# ML estimates for materials that may not exist (not simulated directly)

## Sr2CaY6O12 (R-3c)
ML-DFT-r2SCAN results
electron effective mass: 0.79 electron masses